Estimates, from a fitted model

Columns: ML-estimated volume per atom [Å³]; ML-estimated Debye temperature [K]; ML-estimated energy of formation [eV/atom]; ML-estimated polycrystalline bulk modulus [GPa]
SrTb₂Cu₃Ir₄O₁₅ | 11.35, 370, -1.71, 200
Gd₂AlTe₇I₂Cl₃ | 34.0, 140, -1.08, 21
Ta₃BN₆ | 10.90, 460, -1.00, 270
LaTi₂Si₂ | 19.46, 410, -0.73, 90
KVFeO₆ | 14.85, 310, -1.72, 34
SrH₂₈O₂Br₄N₁₀ | 10.21, 300, -0.52, 19
La₄EuAl₃O₁₂ | 12.21, 490, -3.70, 170
ZnH₇C₃BrN₆ | 11.93, 260, -0.11, 16
K₂PtSe₂ | 26.9, 190, -1.01, 35
Zr₅Co₂Sb₅ | 20.8, 320, -0.79, 110
LiLa3Ge2H2O8 | 13.37, 350, -2.55, 77
KSmSnSe₄ | 30.6, 170, -1.30, 23
SrS₂(SeN)₂ | 22.0, 210, -0.31, 26
Rb₄Bi₂MnCl₁₂ | 30.3, 170, -1.66, 21
Dy₇CoCl₁₂ | 26.5, 210, -2.16, 31
Hf₂N₁.₉₄P₀.₀₆O | 12.37, 420, -2.44, 210
SrGd₂ZnS₅ | 22.0, 280, -2.07, 68
H₄S₂C₉ClN₃ | 12.78, 250, 0.15, 11
NdS5SeCl | 24.6, 220, -0.92, 27
MgMnNi₄ [F4̄3m] | 12.66, 400, -0.18, 140
Ca₄Sc₆Al₄W₃O₂₈ | 11.58, 530, -3.28, 140
Na₆Zn₁₆Au₇ | 18.07, 220, -0.26, 66
Al₁.₇₄Fe₀.₂₆O₃ | 9.25, 850, -3.22, 230
ZnSeBH4N | 12.60, 260, -0.38, 17
Sr₆Y₂Mo₃O₁₈ | 14.30, 420, -2.99, 100
Cr₀.₉₇Fe₀.₀₃Ge | 13.89, 460, -0.09, 110
Mg₄P₆O₇ [Im3̄m] | 15.19, 470, -1.90, 65
Ho2Ti4MoO14 | 11.63, 480, -3.24, 170
Sr₃BeAl₂H₁₄ | 10.61, 490, -0.38, 46
Rb₂Mn₂NiW₂O₁₂ | 14.03, 330, -2.08, 77
Cs4Pd3Cl10 | 32.2, 130, -1.50, 12
SrYbFeCaO₅ | 13.24, 420, -2.99, 120